Machine-learning estimates, not calculations

Formula & Case & Theory & Remark & Ε(-1/-2) above the valence band maximum [eV] \\
\hline
baddeleyite-type HfO2 & one Cu atom in an interstitial position as a nearest neighbour of a vacancy on the Hf sublattice & surrogate HSE06 & shallow levels aren't counted & 1.9 \\